monoclinic Ba3Sb3Y (C2/c) | ML-r2SCAN shifted to the HSE06 gap+SOC | long-wavelength refractive index: 3.27
orthorhombic MoPt4V3 (Pmmm) | ML-r2SCAN | Fermi-level spin polarization: 3 %
trigonal Mn2RhSi2 (P3m1) | ML-r2SCAN+rVV10 | magnetic energy difference ΔE = E_other − EFM (lowest-energy other order): -11 meV per magnetic atom
orthorhombic As2PdTm2 (Immm) | ML-r2SCAN | ωp,max: 2.13 eV